Learned estimates of DFT results for materials that may not exist (not simulated directly):

formula, method, remark, formation energy [eV/atom]
"glassy selenium-hydrogen (82 at.% Se and 18 at.% H, density 2.258 g/cm³)", ML-r2SCAN+rVV10, a learned potential made the glass, 0.1